ML-HSE06 with spin–orbit coupling predicts that In0.25Ga0.75Sb/Hg0.6875Cd0.3125Se on AlSb(001) (remark: this method failed a lab check) has a hole barrier from the first layer into the second of 0.8 eV.
ML-HSE06 with spin–orbit coupling predicts that AlAs/In0.375Al0.625As on In0.0625Al0.9375P(001) (remark: this method failed a lab check) has a hole barrier from the first layer into the second of -0.4 eV.
ML-HSE06 with spin–orbit coupling predicts that the interface of In0.9375Ga0.0625As0.9375Sb0.0625 with In0.5Ga0.5As, coherently strained to (001)-oriented GaSb (remark: this method failed a lab check) has a hole barrier from the first layer into the second of -0.1 eV.
ML-HSE06 with spin–orbit coupling gives In0.3125Al0.6875As0.375Sb0.625/AlAs on AlAs0.75P0.25(001) (remark: this method failed a lab check) a hole barrier from the first layer into the second of 1.3 eV.
ML-HSE06 with spin–orbit coupling predicts that the interface of Zn0.375Cd0.625S0.0625Se0.9375 with In0.0625Al0.9375Sb, coherently strained to (110)-oriented GaSb (remark: this method failed a lab check) has a hole barrier from the first layer into the second of -1.2 eV.
ML-HSE06 with spin–orbit coupling gives the interface of Al0.9375Ga0.0625Sb with AlAs0.125Sb0.875, coherently strained to (001)-oriented InP (remark: this method failed a lab check) a hole barrier from the first layer into the second of 0.1 eV.
ML-HSE06 with spin–orbit coupling gives In0.125Ga0.875As0.1875P0.8125/GaP on AlP(001) (remark: this method failed a lab check) a hole barrier from the first layer into the second of 0.2 eV.
ML-HSE06 with spin–orbit coupling gives the interface of Al0.5625Ga0.4375As0.875Sb0.125 with AlAs0.5Sb0.5, coherently strained to (001)-oriented GaAs (remark: this method failed a lab check) a hole barrier from the first layer into the second of -0.3 eV.
ML-HSE06 with spin–orbit coupling gives In0.75Ga0.25P/In0.625Ga0.375As on In0.35Ga0.65As(001) (remark: this method failed a lab check) a hole barrier from the first layer into the second of -0.5 eV.
ML-HSE06 with spin–orbit coupling predicts that GaAs/Al0.5Ga0.5As0.4375P0.5625 on InP(001) (remark: this method failed a lab check) has a hole barrier from the first layer into the second of 0.4 eV.
ML-HSE06 with spin–orbit coupling gives In0.3125Al0.6875As/In0.25Al0.1875Ga0.5625As on InAs(001) (remark: this method failed a lab check) a hole barrier from the first layer into the second of -0.3 eV.
ML-HSE06 with spin–orbit coupling predicts that the interface of Al0.5625Ga0.4375N with ZnO, coherently strained to (0001)-oriented Al0.1875Ga0.8125N (remark: this method failed a lab check) has a hole barrier from the first layer into the second of -0.5 eV.
ML-HSE06 with spin–orbit coupling predicts that the interface of AlP with In0.25Al0.75As0.375P0.625, coherently strained to (001)-oriented GaAs0.5Sb0.5 (remark: this method failed a lab check) has a hole barrier from the first layer into the second of -0.2 eV.
ML-HSE06 with spin–orbit coupling gives Zn0.5Cd0.5Te/In0.875Ga0.125As on GaSb(110) (remark: this method failed a lab check) a hole barrier from the first layer into the second of 0.0 eV.
ML-HSE06 with spin–orbit coupling predicts that the interface of InAs0.625P0.375 with Al0.1875Ga0.8125As0.5Sb0.5, coherently strained to (001)-oriented In0.3125Ga0.6875As (remark: this method failed a lab check) has a hole barrier from the first layer into the second of -0.4 eV.
ML-HSE06 with spin–orbit coupling predicts that GaAs0.3125Sb0.6875/Al0.125Ga0.875As0.5625Sb0.4375 on AlAs0.8125P0.1875(001) (remark: this method failed a lab check) has a hole barrier from the first layer into the second of 0.3 eV.